Surrogate-model predictions

[ML-predicted HSE06] monoclinic HfO2, Re on Hf's site next to a vacancy of Hf: binding energy (positive if they attract) (Re_Hf(+3) + v_Hf(-4) → Re_Hf–v_Hf(-1)) = 3.49 eV
[ML-estimated HSE06] bulk 2H-WSe2, complex of sodium substituting for tungsten and a missing selenium atom: charge-conserving binding energy for Na_W(0) + v_Se(0) → Na_W–v_Se(0) = 1.66 eV
[ML-HSE06] diamond, Ag_C-C_i pair: pair binding energy (Ag_C(+1) + C_i(+1) → Ag_C–C_i(+2)) = 5.38 eV
[ML-estimated HSE06] beta-Ga2O3 (space group C2/m), C in place of one Ga atom paired with a Ga interstitial: binding energy in the neutral charge state = 3.3 eV
[surrogate HSE06] hexagonal GaN, complex of interstitial copper and interstitial manganese: pair binding energy at total charge -1 = 0.87 eV
[estimated HSE06] rutile SnO2, first-neighbour pair formed by Se on the O sublattice and one Cl atom in place of a host O atom: pair binding energy at total charge +1 = 0.22 eV
[estimated HSE06] cubic CeO2, Al on Ce's site next to As on Ce's site: defect-pair binding energy for Al_Ce(-1) + As_Ce(-1) → Al_Ce–As_Ce(-2) = 0.36 eV
[ML-predicted HSE06] HfZrO4 (space group Pc), nearest-neighbor pair of Mg at a Zr site and Li replacing a Zr atom, an ordered alloy: stabilization energy of the pair in Li_Zr(0) + Mg_Zr(0) → Li_Zr–Mg_Zr(0) = 1.54 eV
[surrogate HSE06] silicon, N interstitial with the Pt-on-Si substitution as its nearest neighbour: binding energy when E_F lies at the conduction band's bottom = 1.34 eV
[ML-predicted HSE06] θ-Al2O3 (space group C2/m), 1NN complex of the Hf_Al substitutional defect with the Sr_Al substitutional defect: binding energy (attraction positive) for Hf_Al(+1) + Sr_Al(0) → Hf_Al–Sr_Al(+1) = 0.31 eV
[ML-estimated HSE06] 2H-MoS2 (space group P63/mmc), calcium at a molybdenum site next to the molybdenum vacancy: binding energy (positive if they attract) (between neutral defects) = 2.41 eV
[ML-HSE06] 4H-SiC, Be_Si substitution paired with a N_i interstitial: neutral complex dissociation energy = 3.46 eV
[surrogate HSE06] anatase TiO2, nearest-neighbour pair of the Co interstitial and one Ni atom in place of a host Ti atom: association energy for Ni_Ti(-2) + Co_i(+2) → Ni_Ti–Co_i(0) = 0.78 eV
[ML-predicted HSE06] HfSiO4 (space group I41/amd), nearest-neighbor pair of interstitial Cl and a vacancy on the O site: complex binding energy, v_O(+2) + Cl_i(0) → v_O–Cl_i(+2) = 2.07 eV
[ML-predicted HSE06] litharge-type SnO, S_O substitution beside a boron atom occupying a tin site: charge-conserving binding energy for B_Sn(-1) + S_O(0) → B_Sn–S_O(-1) = 0.52 eV
[ML-estimated HSE06] sinoite (Si2N2O), C on Si's site next to S on O's site: charge-neutral pair binding energy = 1.32 eV
[ML-predicted HSE06 hybrid DFT] CuAu-I ordered In0.5Ga0.5As, Y-on-In substitution paired with the vanadium interstitial, ordered arrangement of the alloy atoms: binding energy (positive if they attract) (between neutral defects) = 0.25 eV
[ML-estimated HSE06] tungstenite (WS2) (space group P63/mmc), one W atom in an interstitial position next to the Na interstitial: binding energy (positive if they attract) (Fermi level at mid-gap) = -0.21 eV
[ML-estimated HSE06] β-Si3N4, complex of Ag substituting for Si and a Se_N substitution: pair binding energy at total charge +1 = 1.22 eV
[ML-predicted HSE06] zinc-blende GaAs (space group F-43m), fluorine interstitial beside tungsten replacing a gallium atom: binding energy, neutral complex from neutral partners = 1.53 eV
[surrogate HSE06] zinc-blende SiGe, complex of tin on the germanium site and vanadium on the germanium site, ordered mixed crystal: pairing energy (energy released on pairing) for Fermi level in the middle of the gap = 0.07 eV
[estimated HSE06] rhombohedral LaAlO3 (space group R-3c), nearest-neighbour configuration of Mo on the La sublattice and one Ba atom in place of a host La atom: stabilization energy of the pair in Ba_La(-1) + Mo_La(0) → Ba_La–Mo_La(-1) = 0.12 eV
[ML-predicted HSE06] wurtzite AlN, one K atom in place of a host Al atom adjacent to Ca on the Al sublattice: association energy for Ca_Al(-1) + K_Al(-1) → Ca_Al–K_Al(-2) = -0.05 eV
[ML-estimated HSE06] bixbyite In2O3 (space group Ia-3), Hf on In's site next to Sc on In's site: binding energy with the Fermi level at the host's own trapped hole's level = -0.14 eV
[ML-HSE06] wurtzite ZnO, P_Zn-H_i complex: fixed-charge binding energy (q = 0) = 0.23 eV
[ML-predicted HSE06] A-La2O3, Ge occupying one La site in the first coordination shell of the Na-on-La substitution: fixed-charge binding energy (q = -3) = 0.05 eV
[estimated HSE06] h-BN (space group P63/mmc), yttrium substituting for boron beside an Al_B substitution: binding energy of the pair in charge state 0 = 0.28 eV
[ML-HSE06] crystalline InGaZnO4, with Ga and Zn ordered in rows, Sn replacing a Zn atom beside F on the O site: binding energy evaluated at the valence band's top = -1.06 eV
[surrogate HSE06] germanium, Zn on Ge's site next to interstitial Cl: stabilization energy of the pair in Zn_Ge(-2) + Cl_i(+1) → Zn_Ge–Cl_i(-1) = 1.03 eV
[ML-predicted HSE06] alpha-quartz SiO2, Al substituting for Si and an interstitial Be atom side by side: pair binding energy (Al_Si(-1) + Be_i(+2) → Al_Si–Be_i(+1)) = 2.89 eV
[ML-estimated HSE06] zircon, ZrSiO4, Fe on Zr's site next to W on Si's site: binding energy for Fe_Zr(0) + W_Si(+2) → Fe_Zr–W_Si(+2) = 0.18 eV